ML estimates:

compound; space group; functional; result
ScZr2Ru; Immm, orthorhombic; ML-r2SCAN meta-GGA; first (lowest) plasmon energy 11.8 eV
ScPdP2; Cmcm, orthorhombic; ML-r2SCAN meta-GGA; interband part of Im ε(ω) at a photon energy of 2 eV 17.8